Estimated by a model fitted to DFT

Within ML-r2SCAN+rVV10, P6/mmm TaB2(0001) on Fm-3m NiSi2(111) is found to have an interfacial work of separation of 3.95 J/m2.

Within ML-r2SCAN+rVV10, P63/mmc Re(0001) on Fm-3m CoSi2(111) is found to have an interfacial work of separation of 4.36 J/m2.

LaGaO3(100) [Pnma] grown on SiC(110) [F-43m] was studied in ML-r2SCAN+rVV10, where its interfacial work of separation equals 3.6 J/m2.

Ce(001) on TiSi(210) (FeB structure) was studied in ML-r2SCAN+rVV10 (remark: this method has passed no lab check, and failed one on pairs that react), where its interfacial work of separation equals 2.37 J/m2.

Within ML-r2SCAN+rVV10, Fd-3m Ge(100) on Cmcm BaZnOS(010) is found to have an interfacial work of separation of 0.69 J/m2.

Within ML-r2SCAN+rVV10, KLaS2(10-14) [R-3m] grown on NbBO4(110) [I4_1/amd] is found to have an interfacial work of separation of 0.48 J/m2.

Within ML-r2SCAN+rVV10, CoGe2(111) [Cmce] grown on SrO(100) [Fm-3m] (remark: this method failed a lab check: work of separation) is found to have an interfacial work of separation of 0.86 J/m2.

GeTe(100) [Fm-3m] grown on ZnIn2Te4(100) [I-4] was studied in ML-r2SCAN+rVV10, where its interfacial work of separation equals 0.28 J/m2.

V(110) [Im-3m] grown on Sn(110) [I4_1/amd] was studied in ML-r2SCAN+rVV10, where its interfacial work of separation equals 2.85 J/m2.

LaSb(100) [Fm-3m] grown on Hf2Si(001) [I4/mcm] was studied in ML-r2SCAN+rVV10, where its interfacial work of separation equals 2.21 J/m2.

Within ML-r2SCAN+rVV10, Bi2SiO5(110) [Cmc2_1] grown on Bi2GeO5(100) [Cmc2_1] is found to have an interfacial work of separation of 0.8 J/m2.

Within ML-r2SCAN+rVV10, Si3N4(10-10) [P31c] grown on Ba3As2O8(01-12) [R-3m] is found to have an interfacial work of separation of 2.23 J/m2.